Surrogate-model predictions for materials that may not exist (not first-principles results):

Compound; Space group; Case; Method; Remark; Result
amorphous S9Sb12Ta79; -; -; ML-r2SCAN+rVV10; a learned potential made the glass; ΔEf -0.07 eV per atom
SiSe₂; Fdd2; (001)-oriented surface; ML-r²SCAN; -; ionization potential (IP) 6.00 eV
MgSiO3; Pbca; Mg and Si on each other's sites, charge: 0; ML-r²SCAN; -; formation energy of a close antisite pair 3.31 eV
aluminum contact to O-terminated diamond (110); -; -; ML-r²SCAN; -; interfacial energy per unit area (γ_int) -4.68 J/m^2
amorphous (Bi₂O₃)₀.₆₂(Al₂O₃)₀.₃(Y₂O₃)₀.₀₈; -; -; ML-r²SCAN; a learned potential made the glass; DC dielectric constant 19.8
Ti₂AlC (0001) (P6₃/mmc) with a tungsten diphosphide (010) (Cmc2₁) overlayer; -; -; ML-r2SCAN+rVV10; this method failed a lab check; work of separation per unit area 4.08 J/m^2
LiAgO; I4/mmm; -; ML-r²SCAN; -; average electron effective mass 0.62 m₀
AlNi₁₀Si₉N₂₀; I-4; -; ML-r²SCAN; -; modulus of rigidity 104 GPa
Bi2Se3; P21/c; neutral Se vacancy, Se-rich; ML-r2SCAN+rVV10; -; formation energy 1.58 eV
Sr0.5Pb0.5Sn0.75Ti0.25O3/NaTaO3 on SrGeO3(001); -; -; an ML model of a dielectric-dependent hybrid with spin–orbit coupling; this method failed a lab check; conduction band step from Sr₀.₅Pb₀.₅Sn₀.₇₅Ti₀.₂₅O₃ to NaTaO₃ -0.61 eV
amorphous (SrO)₀.₈₁(Nb₂O₅)₀.₁₉; -; -; ML-r2SCAN+rVV10; a learned potential made the glass; ΔEf -3.14 eV per atom
AgMg (110) coating on rock salt-structured tantalum nitride (001); -; -; ML-r2SCAN+rVV10; this method failed a lab check; interface separation energy 1.75 J/m^2
Mg₃P₂O₈ (011) (P2₁/c)/Cu₃VS₄ (110) (P-43m), lattice match 2; -; -; ML-r2SCAN+rVV10 with HSE06 band edges; -; valence band step from Cu₃VS₄ to Mg₃P₂O₈ -3.47 eV
Sr2NiAg3Al4; P-4m2; -; ML-r²SCAN; -; estimated energy gap 0.00 eV
intermetallic InNi₈; P-3m1; -; ML-r²SCAN; -; bulk modulus B 189 GPa
Tl₂Mg₂S₃O₁₂; P2₁3; (100)-oriented surface; ML-r2SCAN+U; -; surface energy σ 0.52 J/m^2
MnIBr₄; C2/c; -; ML-r2SCAN+U+rVV10; -; estimated energy gap 0.00 eV
iron indium vanadium oxide FeInV₂O₈; Pnnm; -; ML-r²SCAN; -; static dielectric constant ε0 12.8
scandium zirconium carbide ScZr₃C₂; P2/m; scandium vacancy diffusion, path: the easiest; ML-r2SCAN on a learned potential's paths; -; Em 2.17 eV
intermetallic Ni₉GaSn₂; P4/mmm; -; ML-r²SCAN; -; bare plasma frequency ωpl 2.22 eV
bismuth (0001) coating on Al-terminated lithium aluminate (101); -; -; ML-r2SCAN+rVV10; this method failed a lab check; interface separation energy 0.38 J/m^2
Ni(001) on W-ended W2B(001) (CuAl2 structure); -; -; ML-r2SCAN+rVV10; this method failed a lab check; interface separation energy 5.75 J/m^2
YAg contact to AlGaN₂ (0001); -; -; ML-r²SCAN; -; interfacial energy per unit area (γ_int) 0.00 J/m^2
Al₂₃Ge₆MoO₄₈; Pm; -; ML-r²SCAN; -; enthalpy of formation -2.89 eV per atom